Machine-learning estimates for possibly hypothetical materials:

La4PdO8 [Cmmm] was studied in ML-r²SCAN+U, where its effective mass (holes) equals 3.4 mₑ. Within ML-r²SCAN+rVV10, MgB3O3(OH)5·5H2O [P-1] is found to have an effective mass (holes) of 16.3 mₑ.